Predictions of a model fitted to DFT for materials that may not exist (not simulated directly).

Within ML-r2SCAN+rVV10 shifted to the HSE06 gap, Rb3TmI4F2 in C2 is found to have a real refractive index (589 nm) of 1.8.

PdF6Fe4O4 in P2_1/m, no. 11 was studied in ML-r2SCAN+rVV10 shifted to the HSE06 gap, where its real refractive index (589 nm) equals 2.1.

Li4BaCaSi2O8 in C2, no. 5 was studied in ML-r2SCAN shifted to the HSE06 gap, where its real refractive index (589 nm) equals 1.7.

Cl8H12Br2Se in C2/c, no. 15 was studied in ML-r2SCAN+rVV10 shifted to the HSE06 gap, where its real refractive index (589 nm) equals 1.8.

GdTlSb2IrO4F7 in P3m1, no. 156 was studied in ML-r2SCAN shifted to the HSE06 gap, where its real refractive index (589 nm) equals 1.9.

RbNa6YMnHg3Se9 in C2/m, no. 12 was studied in ML-r2SCAN+rVV10 shifted to the HSE06 gap, where its real refractive index (589 nm) equals 2.6.

KLiAuSb in Amm2, no. 38 was studied in ML-r2SCAN+rVV10 shifted to the HSE06 gap, where its real refractive index (589 nm) equals 4.0.

Within ML-r2SCAN shifted to the HSE06 gap, C11H8Cl4N3ORe in P-1 is found to have a real refractive index (589 nm) of 2.1.

Within ML-r2SCAN shifted to the HSE06 gap, NaPt(IO3)3 in P-1, no. 2 is found to have a real refractive index (589 nm) of 2.1.

Fr2RbHfOF5 in I4mm, no. 107 was studied in ML-r2SCAN shifted to the HSE06 gap, where its real refractive index (589 nm) equals 1.6.

Within ML-r2SCAN+rVV10 shifted to the HSE06 gap, InAlH4 in C2/m, no. 12 is found to have a real refractive index (589 nm) of 2.7.

Within an ML model of an independent-particle absorption spectrum (r2SCAN, shifted to G0W0's gap), K3Al3SnGe2P6 in R3m is found to have a real refractive index (589 nm) of 3.2.

Within ML-r2SCAN shifted to the HSE06 gap + SOC, LiZnCl3 in C2/m, no. 12 is found to have a real refractive index (589 nm) of 1.7.

Within ML-r2SCAN+rVV10 shifted to the HSE06 gap, TlGaCl6 in P2_12_12, no. 18 is found to have a real refractive index (589 nm) of 2.0.

Na4CdO3 in P-1, no. 2 was studied in ML-r2SCAN+rVV10 shifted to the HSE06 gap, where its real refractive index (589 nm) equals 1.9.

RbPbBr3 in R3, no. 146 was studied in ML-r2SCAN+U+rVV10 shifted to the HSE06 gap, where its real refractive index (589 nm) equals 2.1.